## Y2LiRh(331) surface in Fm-3m
ML-r2SCAN meta-GGA results
work function: 2.99 eV

## junction between Hg0.0625Zn0.9375S0.1875Se0.8125 and AlGaAs (6.25% Al), strained to GaAs (001)
ML-HSE06+SOC results
remark: this method failed a lab check
hole barrier from Hg0.0625Zn0.9375S0.1875Se0.8125 into Al0.0625Ga0.9375As: -0.86 eV

## ZnO-Y2O3-SiO2 glass (molar ratio 62.1:14.9:23)
ML-r²SCAN with HSE06's shift results
remark: a learned potential made the glass; this method failed a lab check
estimated E_Tauc: 3.84 eV

## Ba4Pd3Cu in Pmm2, neutral V(Ba), Ba-rich chemical potentials
ML-r²SCAN+rVV10 results
formation energy: 2.09 eV